Estimates, from a fitted model

Columns: ML-estimated Young's modulus E [GPa]; ML-estimated thermal conductivity [W/(m K)]; ML-estimated melting temperature T_m [kelvins]
Ti3GaN: 250 15.8 2049
EuCaSi: 63 1.95 1510
Cr3B: 427 29.0 2047
NbP2: 280 17.0 1929
B3Mo5: 432 40.5 2670
Si3SnS4: 48.3 1.72 989
B2Ti2O7 (space group Fd-3m, #227): 239 5.7 1429
Pt3Sc5: 98 8.3 1828
PbZrO4: 146 4.88 1828
Cd2Ni: 83 72 893
Sn2InLiSr2: 61 1.28 1165
Ti3Si0.7Ge0.3C2: 325 34.0 2472
Fe2.8Ge1.2N0.95: 192 7.1 1250
NaSbTe: 28.0 1.50 791
GaAl5Ti5Hf3: 184 13.5 1768
Ti4P13: 177 9.5 1321
V3TmO9: 85 2.67 1323
Se2WO9: 47.1 2.84 603
Zr0.97Hf0.03N0.97: 385 71 3320
Co2O3: 295 17.2 1777
HfCNCl: 59 6.5 1260
Ni3GaNb4: 184 11.5 1607
La0.8Ho0.2: 41.7 10.5 1217
MnAlP3O10: 93 2.54 1196
Cr4Al8Tm: 181 6.5 1623
Ru0.8Ni0.2: 394 60 2074
Au3Si2: 93 34.0 909
Ga2NbTaO8: 224 2.57 1779
Zr0.9Sc0.1B2: 497 88 3292
Sr(RbO)2: 48.1 1.62 1280
Fe6.65Co0.35Si: 195 20.7 1491
ZrRe2C10Cl2O10: 26.9 4.33 886